These calculated values have been blurred a little, so none is exact.

For a vacancy of O next to a vacancy of Sn in rutile SnO2 (P42/mnm) (remark: v_O–v_Sn can rearrange into a lower defect), the approximate r²SCAN E_rel (lowest found at r = 4.67 Å, q = -2, zero at the nearest pair) is 1.26 eV.
Estimated E_rel (lowest found at r = 4.56 Å, q = +3, zero at the nearest pair) for a complex of substitutional fluorine on the oxygen site and an oxygen monovacancy (F_{O}–V_{O}) in A-La₂O₃ (approximate r²SCAN): -0.20 eV.
In approximate r²SCAN, the E_rel (lowest found at r = 5.13 Å, q = +2, zero at the nearest pair) associated with a complex of substitutional hafnium on the indium site and substitutional zirconium on the indium site (Hf_{In}–Zr_{In}) in c-In₂O₃ is 0.22 eV.
With approximate r²SCAN, the E_rel (lowest found at r = 4.33 Å, q = +3, zero at the nearest pair) for a complex of substitutional germanium on the aluminum site and an oxygen monovacancy (Ge_{Al}–V_{O}) in corundum (Al₂O₃) (remark: Ge_Al–v_O can rearrange into a lower defect) is about -0.34 eV.
As for a complex of substitutional gallium on the zinc site and substitutional nitrogen on the oxygen site (Ga_{Zn}–N_{O}) in wurtzite ZnO (P6₃mc, #186), the E_rel (lowest found at r = 3.23 Å, q = 0, zero at the nearest pair) with approximate r²SCAN comes out at 0.53 eV.
Evaluating the E_rel (lowest found at r = 3.74 Å, q = +3, zero at the nearest pair) for Sc on Ga's site next to a vacancy of N in wurtzite GaN (P63mc) with approximate r²SCAN gives -0.1 eV.
With approximate r²SCAN, the E_rel (lowest found at r = 3.23 Å, q = +3, zero at the nearest pair) for a complex of substitutional chlorine on the oxygen site and substitutional tin on the zinc site (Cl_{O}–Sn_{Zn}) in wurtzite ZnO is about -0.45 eV.
Here the E_rel (lowest found at r = 3.56 Å, q = +2, zero at the nearest pair) for Ge on C's site next to O on C's site in C (Fd-3m) is given by approximate r²SCAN as 1.98 eV.
Approximate r²SCAN E_rel (lowest found at r = 4.36 Å, q = +1, zero at the nearest pair) for a complex of substitutional boron on the carbon site and substitutional oxygen on the carbon site (B_{C}–O_{C}) in 3C-SiC: 0.34 eV.
In the approximate r²SCAN description of Ga on In's site next to Mo on In's site in bixbyite In2O3 (Ia-3), the E_rel (lowest found at r = 5.13 Å, q = +3, zero at the nearest pair) is about 0.21 eV.
We report the approximate r²SCAN E_rel (lowest found at r = 3.63 Å, q = -1, zero at the nearest pair) for a complex of substitutional nitrogen on the oxygen site and substitutional silicon on the germanium site (N_{O}–Si_{Ge}) in alpha-quartz GeO₂ as -0.20 eV.
Approximate r²SCAN E_rel (lowest found at r = 4.37 Å, q = -1, zero at the nearest pair) for a complex of substitutional boron on the aluminum site and substitutional carbon on the nitrogen site (B_{Al}–C_{N}) in 2H-AlN: about 0.3 eV.
Going by approximate r²SCAN, the E_rel (lowest found at r = 3.84 Å, q = -3, zero at the nearest pair) for C on O's site next to Lu on Hf's site in monoclinic HfO2 (P21/c) should be -0.61 eV.
As for a complex of substitutional calcium on the hafnium site and substitutional nitrogen on the oxygen site (Ca_{Hf}–N_{O}) in m-HfO₂, the E_rel (lowest found at r = 4.92 Å, q = -3, zero at the nearest pair) with approximate r²SCAN comes out at about -0.61 eV.
Density functional theory with approximate r²SCAN puts the E_rel (lowest found at r = 4.47 Å, q = -1, zero at the nearest pair) for N on O's site next to Ti on Hf's site in HfO2 (Pca21) at 0.11 eV.
